According to ML-BEEF-vdW, on RPBE's structures, a (001)-oriented surface of hafnium silicate (I41/a) has an energy of adsorption Ead of hydrogen at the BEEF-vdW level of 1.2 eV.
According to ML-DFT (r2SCAN), vanadyl arsenate (P4/nmm) (300 K) has a kL (no isotope scattering) of 7 W m-1 K-1.
At the ML-DFT (r2SCAN) level, amorphous Si66Co29B5 oxide (remark: a learned potential made the glass) shows a static relative permittivity of 5.1.
At the ML-DFT (r2SCAN) level, the (100) surface of Sc12C5N (C2/m) shows a surface energy σ of 1.1 J/m2.
According to ML-DFT (r2SCAN), a (11-20)-oriented surface of KN30W19 (P-62m) has a WF of 4.9 eV.
At the ML-r2SCAN with HSE06's shift level, melt-quenched amorphous Sn0.92B0.08 (remark: a learned potential made the glass; this method failed a lab check) shows an estimated Tauc bandgap Eg of 0.5 eV.
At the ML-r2SCAN+rVV10 with HSE06 band edges level, Rh(001) bonded to Li-terminated LiAlO2(101) shows an n-type SBH of 2.8 eV.
At the ML-DFT (r2SCAN) level, glassy Si0.52Al0.42Ti0.06O1.79 (remark: a learned potential made the glass) shows an energy of formation (E_form) of -3.0 eV atom⁻¹.
At the ML-r2SCAN+rVV10 level, 2L-CuI (remark: this method failed a lab check) shows an interlayer separation energy of 0.26 J/m2.
According to ML-r2SCAN+rVV10, C4H6NaN3O5 (Pnma) has a mh of 10 m_e.
According to ML-DD-RSH-CAM, Li on Sr's site in Sr2InTaO6 (C2/m) (remark: further charges may be stable) has a (0/-) acceptor level above the valence band of 1.8 eV.
According to ML-DFT (r2SCAN), GeNbNi2Sb (I4mm) has an estimated bandgap energy of 0.0 eV.